crystal & functional & remark & separation work [J m⁻²] \\
\hline
Fe(110)/Al$_{2}$SiO$_{5}$(101) interface & ML-r2SCAN+rVV10 & this method failed a lab check & 1.18 \\
Zn(0001)/WSi$_{2}$(110) interface & ML-r2SCAN+rVV10 & this method failed a lab check & 2.02 \\
Al(001) on TaC(110) (rock salt structure) & ML-r2SCAN+rVV10 & this method failed a lab check & 3.63 \\
Re(0001) on Ta2O5(111) (B-type pentoxide structure) & ML-r2SCAN+rVV10 & this method failed a lab check & 1.50 \\
Ta(110)/MgCO$_{3}$(10$\bar{1}$4) interface & ML-r2SCAN+rVV10 & this method failed a lab check & 0.81 \\
Pd(111)/MgWO$_{4}$(010) interface & ML-r2SCAN+rVV10 & this method failed a lab check & 0.83 \\
CuAu(101)/V$_{2}$O$_{5}$(001) interface & ML-r2SCAN+rVV10 & this method failed a lab check & 0.74 \\
Ba(110)/corundum-type In$_{2}$O$_{3}$(0001) interface & ML-r2SCAN+rVV10 & this method failed a lab check & 2.44 \\
Zr(0001)/TaC(001) interface & ML-r2SCAN+rVV10 & this method failed a lab check & 3.61 \\
Os(0001)/BaWO$_{4}$(001) interface & ML-r2SCAN+rVV10 & this method failed a lab check & 0.86 \\
Pd(111)/C54-type TiSi$_{2}$(010) interface & ML-r2SCAN+rVV10 & this method failed a lab check & 4.34 \\
Cu$_{3}$Au(111)/IrO$_{2}$(100) interface & ML-r2SCAN+rVV10 & this method failed a lab check & 2.34 \\
Ce(111)/ZnO(10$\bar{1}$0) interface & ML-r2SCAN+rVV10 & this method failed a lab check & 2.36 \\
TiN(001)/tetragonal zirconia-type HfO$_{2}$(001) interface & ML-r2SCAN+rVV10 & this method failed a lab check & 1.13 \\
Ca(001)/zinc blende-type SiC(110) interface & ML-r2SCAN+rVV10 & this method failed a lab check & 2.18 \\
Ni(111)/SnO$_{2}$(110) interface & ML-r2SCAN+rVV10 & this method failed a lab check & 1.89 \\